# Surrogate-model predictions for possibly hypothetical materials (not first-principles results)

At the ML-r2SCAN+rVV10 level, amorphous Si:H (62 at.% H, 1.953 g/cm3) (remark: a learned potential made the glass) shows an E_form of 0.13 eV atom⁻¹.